* Ir3Cd2Zn4Al6Ho3 (space group Amm2): ML-r²SCAN (remark: without LO-TO splitting) highest phonon wavenumber at q = 0 (without LO–TO splitting) 371 1/cm
* SnCdCu2SeTe3 (space group P2_1): ML-r²SCAN (remark: without LO-TO splitting) highest phonon wavenumber at q = 0 (without LO–TO splitting) 207 1/cm
* Li3S (space group I-42m): ML-r²SCAN (remark: without LO-TO splitting) highest phonon wavenumber at q = 0 (without LO–TO splitting) 470 1/cm
* BeHgTe2 (space group Pna2_1): ML-r²SCAN (remark: without LO-TO splitting) highest phonon wavenumber at q = 0 (without LO–TO splitting) 449 1/cm